Estimates, from a fitted model

# ML-estimated formation enthalpy per atom [eV/atom]; ML-estimated melting point [kelvin]; ML-estimated incompressibility [GPa]
VZnH₃O₅ is -1.65 746 48
Ir₂TeO₆ is -0.91 1382 200
Immm FCu₂ is -0.85 1094 90
BiISe0.2Te0.8 is -0.29 797 22
Lu₂Fe₃BrO₇ is -2.49 1781 130
CuIn₄ is -0.04 471 52
Cs₂ZnAg₂SnSe₅ is -0.78 1019 22
Mo₅Sc₃ is -0.08 2038 150
FeTe₃ is -0.15 1050 56
Cu₂SiO₄ is -1.79 1477 100
CsO₃ is -0.68 573 16
KS4Br is -0.57 519 13
CsBrO₂F₂ is -1.19 478 13
MgSb is -0.37 999 42
CdHo is -0.40 1462 62
Mg₂Si₃ is -0.05 1101 66